Sn2In2O7 (0 1 0) surface in P2_1/c, monoclinic by an ML model of the study of adsorption in HSE06+D4 (starting from r2SCAN's structures) → adsorption energy of NH3 by HSE06+D4 -1.4 eV
Ra3KO (1 1 0) surface in Pm-3m, cubic by an ML model of the study of adsorption in HSE06 (starting from r2SCAN+rVV10's structures) → adsorption energy of CO by HSE06 -0.9 eV
Nb3Zn (0001) surface in R-3m, rhombohedral by ML-r²SCAN → adsorption energy of F by r2SCAN -1.7 eV
Ru2IrB3 (11-21) surface in P-62m, hexagonal by an ML model of the study of adsorption in HSE06 (starting from r2SCAN's structures) → adsorption energy of OH by HSE06 -0.9 eV
Co3Si4 in C2/m, (310) surface by ML-RPBE → adsorption energy of O by RPBE -0.6 eV
Sc6IrAu5 (1 3 1) surface in Cmmm, orthorhombic by ML-RPBE → adsorption energy of H by RPBE -0.5 eV
DyMgAu (2 0 -1) surface in C2/m, monoclinic by an ML model of the study of adsorption in HSE06 (starting from r2SCAN+rVV10's structures) → adsorption energy of O by HSE06 -2.5 eV
Cr2As3P (2 0 -1) surface in Cm, monoclinic by ML-BEEF-vdW, on RPBE's structures → adsorption energy of S by BEEF-vdW -0.5 eV